Estimated by a model fitted to DFT

Q: What does ML-estimated r2SCAN+rVV10 give for the P6_3/mmc Dy(0001)/I4_1/amd LuPO4(100) interface (remark: this method failed a lab check: work of separation)?
A: The ideal work of separation (W_sep) is 1.3 J/m².

Task: estimate the ML-estimated r2SCAN+rVV10 result for the R-3m Pt3Te4(0001)/P2/c MgWO4(010) interface (remark: this method failed a lab check: work of separation).
Answer: ideal work of separation (W_sep) 0.3 J/m²

Q: What does ML-estimated r2SCAN+rVV10 give for the Fm-3m ThSe(100)/P6_3/mmc Ru(10-11) interface?
A: The ideal work of separation (W_sep) is 3.1 J/m².

Task: estimate the ML-estimated r2SCAN+rVV10 result for P63/mmc La(0001) on P6222 TaGe2(0001).
Answer: ideal work of separation (W_sep) 2.8 J/m²